Machine-learning estimates, not calculations

Within ML-estimated r2SCAN+rVV10, orthorhombic RuSb$_2$ (010)/hexagonal perovskite Ba$_5$Nb$_4$O$_{15}$ (0001) is found to have a work per unit area to separate the interface into two free surfaces of 0.4 J m-2.
Within ML-estimated r2SCAN+rVV10, P63/mmc V2AlC(10-10) on Fm-3m SrSe(100) (remark: this method failed a lab check: work of separation) is found to have a work per unit area to separate the interface into two free surfaces of 0.4 J m-2.
rock-salt LiI (110)/cuprite Cu$_2$O (111) was studied in ML-estimated r2SCAN+rVV10, where its work per unit area to separate the interface into two free surfaces equals 0.9 J m-2.
Within ML-estimated r2SCAN+rVV10, Pm-3m NbIr3(110) on P21/m TaSe3(001) is found to have a work per unit area to separate the interface into two free surfaces of 2.5 J m-2.
P42/n Zr3Ge(100) on Cmcm Sr3Sn2O7(100) was studied in ML-estimated r2SCAN+rVV10 (remark: this method failed a lab check: work of separation), where its work per unit area to separate the interface into two free surfaces equals 2 J m-2.
the Mo (110)/M′-fergusonite-type YTaO$_4$ (010) interface was studied in ML-estimated r2SCAN+rVV10 (remark: this method failed a lab check: a work of adhesion's change between two substrates), where its reversible work per unit area to separate the interface into two free surfaces equals 1.4 J m-2.
Within ML-estimated r2SCAN+rVV10, Fm-3m Yb(110) on Fm-3m CoSi2(111) is found to have a work per unit area to separate the interface into two free surfaces of 2.8 J m-2.
cubic TiIr$_3$ (110)/tetragonal HgCdTe$_2$ (112) [zincblende (110)] was studied in ML-estimated r2SCAN+rVV10 (remark: this method failed a lab check: work of separation), where its work per unit area to separate the interface into two free surfaces equals 2.2 J m-2.